Estimated by a model fitted to DFT

[estimated HSE06] Si2N2O (space group Cmc21), Cu on the Si sublattice directly beside O at an interstitial site: neutral complex dissociation energy = 1.23 eV
[estimated HSE06] rock-salt MgO, Hf on Mg's site next to N on O's site (remark: shallow levels aren't counted): thermodynamic 0/-1 level above the valence band = 6.41 eV
[ML-predicted HSE06] CuAu-type InGaAs2, vacancy left by a missing In atom directly beside the Li_i defect, an ordered alloy: pair binding energy (v_In(-1) + Li_i(+1) → v_In–Li_i(0)) = 0.61 eV
[ML-estimated HSE06] monoclinic HfO2, Al on Hf's site next to Lu on Hf's site (remark: shallow levels aren't counted): ε(0/-2) referenced to the valence band edge = 1.43 eV
[ML-HSE06] rutile TiO2, Mo_Ti-Be_i pair (remark: shallow levels aren't counted): (+4/+3) level measured from the valence band maximum = 2.31 eV
[surrogate r2SCAN] ZrO2, Hf_i in charge state +2, tetragonal: migration barrier = 2.12 eV
[ML-HSE06] alpha-quartz SiO2 (space group P3221), nearest-neighbour configuration of Nb on the Si sublattice and C substituting for Si: fixed-charge binding energy for C_Si(0) + Nb_Si(0) → C_Si–Nb_Si(0) = 0.98 eV
[ML-estimated HSE06] corundum (Al2O3), F replacing an O atom paired with a Co atom at an interstitial site (remark: shallow levels aren't counted): ε(+1/0) above the valence band maximum = 6.25 eV